compound & symmetry & method & ε$_{2}$^inter(0.75 eV) \\
\hline
CuPd$_{2}$Ni & P4/mmm & ML-r2SCAN & 50.2 \\